# Estimates from a network trained on simulations for known or invented materials (not calculations)

* amorphous Hf0.53Ga0.12Sb0.35: ML-r2SCAN+rVV10 (remark: a learned potential made the glass) formation energy E_f -0.35 eV per atom
* amorphous Al0.39Ga0.34Hf0.27O1.635: ML-r2SCAN+rVV10 (remark: a learned potential made the glass) formation energy E_f -2.96 eV per atom
* amorphous Ge0.56Ga0.23Sn0.21O1.885: ML-r2SCAN+rVV10 (remark: a learned potential made the glass) formation energy E_f -1.74 eV per atom
* amorphous Si0.66Hf0.22La0.12O1.94: ML-r2SCAN+rVV10 (remark: a learned potential made the glass) formation energy E_f -3.22 eV per atom